Machine-learning estimates, not calculations

According to estimated HSE06, Ca on Al's site next to P on O's site in alpha-Al2O3 (R-3c) (remark: shallow levels aren't counted) has an acceptor ionization energy (0/1-) of 3.55 eV.

At the surrogate HSE06 level, Ta on Ga's site next to interstitial H in InGaZnO4 (P2/m) (an ordered alloy) shows a binding energy Eb for Ta_{Ga}•• + Hᵢ• + 2 e⁻ → (Ta_{Ga}–Hᵢ)• (> 0 is attractive) of -0.37 eV.